Machine-learning estimates, not calculations

compound, space group, case, functional, remark, result
wurtzite beryllium monoxide, P63mc, C interstitial adjacent to the H interstitial (C_{i}–H_{i}), ML-estimated HSE06 hybrid DFT, -, binding energy (positive if they attract) (C_i(+3) + H_i(+1) → C_i–H_i(+4)) -1.71 eV
CaF2, Fm-3m, Li on Ca's site next to interstitial Cu, ML-HSE06 hybrid DFT, -, binding energy (positive if they attract) (between neutral defects) 7.81 eV
diamond (carbon), -, substitutional Al impurity adjacent to the Ni interstitial (Al_{C}–Ni_{i}), surrogate HSE06 hybrid DFT, shallow levels aren't counted, transition level above valence band (0/-1) 3.54 eV
β-Ga2O3, C2/m, vacancy of O next to interstitial C, ML-predicted HSE06 hybrid DFT, shallow levels aren't counted, transition level above valence band (+1/0) 3.2 eV
GaN (gallium mononitride), -, As at the N position adjacent to Hf at the Ga position (As_{N}–Hf_{Ga}), ML-predicted HSE06 hybrid DFT, shallow levels aren't counted, transition level above valence band (+2/+1) 0.04 eV
GaP (gallium monophosphide), -, Be at the Ga position adjacent to Sr at the Ga position (Be_{Ga}–Sr_{Ga}), surrogate HSE06 hybrid DFT, shallow levels aren't counted, transition level above valence band (0/-1) 0.39 eV
wurtzite ZnO, P63mc, Al on Zn's site next to interstitial Cu, ML-estimated HSE06 hybrid DFT, shallow levels aren't counted, transition level above valence band (+3/+2) 0.34 eV
baddeleyite-type hafnium(IV) oxide, -, La at the Hf position adjacent to Si at the O position (La_{Hf}–Si_{O}), ML-HSE06 hybrid DFT, -, binding energy (positive if they attract) (between neutral defects) 3.15 eV
InGaZnO4, P2/m, "Al on Zn's site next to Li on Ga's site, an ordered alloy", ML-estimated HSE06 hybrid DFT, -, binding energy (positive if they attract) (Fermi level at the valence band's top) -0.12 eV
wurtzite AlN, P63mc, Sr on Al's site next to Zr on Al's site, ML-HSE06 hybrid DFT, shallow levels aren't counted, transition level above valence band (+1/0) 0.81 eV
monoclinic zirconium(IV) oxide, P21/c, Fe at the Zr position adjacent to Sc at the Zr position (Fe_{Zr}–Sc_{Zr}), ML-estimated HSE06 hybrid DFT, -, binding energy (positive if they attract) (Fe_Zr(-2) + Sc_Zr(-1) → Fe_Zr–Sc_Zr(-3)) -0.3 eV
sapphire (aluminum(III) oxide), -, B at the Al position adjacent to Hf at the Al position (B_{Al}–Hf_{Al}), ML-HSE06 hybrid DFT, -, binding energy (positive if they attract) (B_Al(-2) + Hf_Al(-1) → B_Al–Hf_Al(-3)) 2 eV
alpha-quartz silicon(IV) oxide, -, Cu at the Si position adjacent to Sc at the Si position (Cu_{Si}–Sc_{Si}), surrogate HSE06 hybrid DFT, -, binding energy (positive if they attract) (Fermi level at the valence band's top) 1.13 eV
AlAs (aluminium arsenide), -, Fe at the Al position adjacent to Ga at the Al position (Fe_{Al}–Ga_{Al}), ML-HSE06 hybrid DFT, shallow levels aren't counted, transition level above valence band (0/-1) 1.03 eV
Ge (germanium), -, substitutional Ca impurity adjacent to the F interstitial (Ca_{Ge}–F_{i}), surrogate HSE06 hybrid DFT, -, binding energy (positive if they attract) (between neutral defects) 1.19 eV
c-boron nitride, -, Ge at the B position adjacent to a vacancy on the N sublattice (Ge_{B}–V_{N}), ML-predicted HSE06 hybrid DFT, shallow levels aren't counted, transition level above valence band (0/-1) 4.57 eV